# Neural-network predictions for known or invented materials (not simulated directly)

ML-DFT-r2SCAN run on Rb2WO3(TeO3) [R3m], at 300 K finished: heat-capacity-weighted mean anharmonic linewidth relative to frequency (%) = 5.57
ML-DFT-r2SCAN run on AgAlGe2O6 [C2/c], at 300 K finished: heat-capacity-weighted mean anharmonic linewidth relative to frequency (%) = 4.85
ML-DFT-r2SCAN run on BaSr3S4 [Fm-3m], at 300 K finished: heat-capacity-weighted mean anharmonic linewidth relative to frequency (%) = 1.52
ML-DFT-r2SCAN run on Rb3YSc2Ti2In2O13 [P1], at 300 K finished: heat-capacity-weighted mean anharmonic linewidth relative to frequency (%) = 2.89
ML-DFT-r2SCAN run on KCuO2 [Cmcm], at 300 K finished: heat-capacity-weighted mean anharmonic linewidth relative to frequency (%) = 2.84
ML-DFT-r2SCAN run on Li4Mg3ZnP4 [Cmc21], at 300 K finished: heat-capacity-weighted mean anharmonic linewidth relative to frequency (%) = 3.85
ML-DFT-r2SCAN run on Na4Al3Si3S12Br [P-43n], at 300 K finished: heat-capacity-weighted mean anharmonic linewidth relative to frequency (%) = 2.99
ML-DFT-r2SCAN run on Ca3MgIrO6 [R-3c], at 300 K finished: heat-capacity-weighted mean anharmonic linewidth relative to frequency (%) = 2.99
ML-DFT-r2SCAN run on Zn2V2O7 [C2/m], at 300 K finished: heat-capacity-weighted mean anharmonic linewidth relative to frequency (%) = 7.45
ML-r2SCAN+U run on BaCaMnO4 [I4mm], at 300 K finished: heat-capacity-weighted mean anharmonic linewidth relative to frequency (%) = 3.34
ML-r2SCAN+U run on SrCe2TiTl2O7 [C2], at 300 K finished: heat-capacity-weighted mean anharmonic linewidth relative to frequency (%) = 5.40
ML-DFT-r2SCAN run on BaZr3O4F6 [Fm-3m], at 300 K finished: heat-capacity-weighted mean anharmonic linewidth relative to frequency (%) = 2.02
ML-r2SCAN+U run on pyroxene CaNiGe2O6, at 300 K finished: heat-capacity-weighted mean anharmonic linewidth relative to frequency (%) = 1.76
ML-DFT-r2SCAN run on Ba2Sr3H10 [C2/m], at 300 K finished: heat-capacity-weighted mean anharmonic linewidth relative to frequency (%) = 3.09
ML-r2SCAN+U run on K2Ba2OTe2 [I4/mmm], at 300 K finished: heat-capacity-weighted mean anharmonic linewidth relative to frequency (%) = 3.95
ML-DFT-r2SCAN run on K2LiAlF6 [P6_3mc], at 300 K finished: heat-capacity-weighted mean anharmonic linewidth relative to frequency (%) = 5.85
ML-r2SCAN+rVV10 run on Be8Al8In8Se24S7O [P2/c], at 300 K finished: heat-capacity-weighted mean anharmonic linewidth relative to frequency (%) = 1.27
ML-DFT-r2SCAN run on Sr4GaSbO8 [Cmmm], at 300 K finished: heat-capacity-weighted mean anharmonic linewidth relative to frequency (%) = 3.91
ML-r2SCAN+rVV10 run on Ba2RaNa6Np3Te12 [Pm], at 300 K finished: heat-capacity-weighted mean anharmonic linewidth relative to frequency (%) = 3.15
ML-r2SCAN+rVV10 run on Rb2PdI2Br4 [I4/mmm], at 300 K finished: heat-capacity-weighted mean anharmonic linewidth relative to frequency (%) = 7.90
ML-r2SCAN+rVV10 run on MgAu2F8 [P4/n], at 300 K finished: heat-capacity-weighted mean anharmonic linewidth relative to frequency (%) = 3.80
ML-r2SCAN+rVV10 run on PbTe3 [P-421m], at 300 K finished: heat-capacity-weighted mean anharmonic linewidth relative to frequency (%) = 5.97
ML-DFT-r2SCAN run on LaCaF6 [P-1], at 300 K finished: heat-capacity-weighted mean anharmonic linewidth relative to frequency (%) = 6.26
ML-DFT-r2SCAN run on Li7Co2F22 [P622], at 300 K finished: heat-capacity-weighted mean anharmonic linewidth relative to frequency (%) = 6.52
ML-DFT-r2SCAN run on Ca7MgPt24O48 [Cmmm], at 300 K finished: heat-capacity-weighted mean anharmonic linewidth relative to frequency (%) = 0.80
ML-r2SCAN+rVV10 run on digallium pentatelluride [I4/m], at 300 K finished: heat-capacity-weighted mean anharmonic linewidth relative to frequency (%) = 1.20
ML-DFT-r2SCAN run on hafnium diphosphate [P2_1/c], at 300 K finished: heat-capacity-weighted mean anharmonic linewidth relative to frequency (%) = 3.41
ML-DFT-r2SCAN run on MnThS3 [Cmcm], at 300 K finished: heat-capacity-weighted mean anharmonic linewidth relative to frequency (%) = 5.07
ML-DFT-r2SCAN run on Rb5AuSb2 [R-3m], at 300 K finished: heat-capacity-weighted mean anharmonic linewidth relative to frequency (%) = 7.30
ML-r2SCAN+U run on ScRhSeO6 [P2_1/c], at 300 K finished: heat-capacity-weighted mean anharmonic linewidth relative to frequency (%) = 1.19
ML-DFT-r2SCAN run on GeB4O7 [Pmn2_1], at 300 K finished: heat-capacity-weighted mean anharmonic linewidth relative to frequency (%) = 0.81
ML-DFT-r2SCAN run on Sr3ZnPtO6 [Cmc2_1], at 300 K finished: heat-capacity-weighted mean anharmonic linewidth relative to frequency (%) = 2.90